Neither calculated nor measured, every value below is a machine-learned model's estimate of what the named method would find. Some random noise has been added.

At the ML-estimated r2SCAN+rVV10 level, the work of separation (relaxed, with the impurity staying on whichever surface gives the lower energy) for the Ag(111)/baddeleyite-type HfO2(111) junction incorporating F at an areal density of 8.2 nm^-2 (remark: this method failed a lab check: a work of adhesion's change between two substrates) is 1.9 J/m².
With the ML-estimated r2SCAN functional, the relaxed adhesion energy (work per area to split the interface, minimized over which surface keeps the impurity) for a film of Pd(111) on corundum-type In2O3(11-20) with 6.5e14 atoms/cm² of N at the interface (remark: not checked against measurements) works out to 0.6 J/m².
In the case of an overlayer of Cu(111) on rock salt-type ZrC(001) with 1.1e15 atoms/cm² of Cl at the buried interface (remark: this method has passed no lab check, and failed one on pairs that react), the relaxed work of separation from ML-estimated r2SCAN+rVV10 is 1.1 J/m2.
According to ML-estimated r2SCAN, the relaxed separation work for the Ti(0001)-on-VSi-ended V3Si(001) (A15 structure) interface carrying 1.3e15 H atoms per square centimetre (remark: not checked against measurements) equals 3.2 J/m².
The ML-estimated r2SCAN result for the work of separation of Ru(0001) on V-ended aluminium diboride-type VB2(0001) with 3.7e14 H atoms per square centimetre between them (remark: not checked against measurements) is about 4.5 J/m².
In the ML-estimated r2SCAN+rVV10 description of the Ir(111)/Pt-ended PtCoO2(0001) (delafossite structure) interface with 2.1 atoms/nm² of Al (remark: this method has passed no lab check, and failed one on pairs that react), the interfacial work of separation is 4.8 J/m2.
For a system consisting of an overlayer of CuAu(101) on Ru-ended RuSi(111) (caesium chloride structure) with B impurities at 3.9e14 cm⁻² at the buried interface (remark: this method has passed no lab check, and failed one on pairs that react), the ML-estimated r2SCAN+rVV10 work of separation is 3.0 J/m².
The work of separation (relaxed, with the impurity staying on whichever surface gives the lower energy) for a film of Au(111) on SrMoO4(001) (scheelite structure) with C at a dose of 1.4e15 cm^-2 at the interface (remark: this method failed a lab check: a work of adhesion's change between two substrates), according to ML-estimated r2SCAN+rVV10, is 0.3 J/m².
Note that the ML-estimated r2SCAN+rVV10 relaxed adhesion energy (work per area to split the interface, minimized over which surface keeps the impurity) for rock salt-type TiC(110) coated with Co(0001), with 0.20 ML of Zr at the boundary (remark: this method has passed no lab check, and failed one on pairs that react) is about 3.84 J/m2.
